LiCl(100) on a rhombohedral MoS2(0001) substrate, coincidence cell 2 was studied in ML-r²SCAN+rVV10 (remark: this method failed a lab check), where its ideal work of separation equals 0.25 J m⁻².
Within ML-r²SCAN+rVV10, P21/c ZrO2(11-1) on P63mc ZnS(10-10) [4H polytype] (remark: this method failed a lab check) is found to have an ideal work of separation of 0.81 J m⁻².
Within ML-r²SCAN+rVV10, hexagonal CdSe(0001)A on a Ca2Ge(100) substrate (remark: this method failed a lab check) is found to have an ideal work of separation of 1.56 J m⁻².
Within ML-r²SCAN+rVV10, Cr(100) on an InN(0001)A substrate (remark: this method failed a lab check) is found to have an ideal work of separation of 3.07 J m⁻².